{"compound": "Ni9Mg2Bi", "space_group": "P4/mmm", "method": "ML-r2SCAN", "cohesive energy per atom [eV atom⁻¹]": 4.0}
{"compound": "Ga2Si", "space_group": "P63/mmc", "method": "ML-r2SCAN", "cohesive energy per atom [eV atom⁻¹]": 3.2}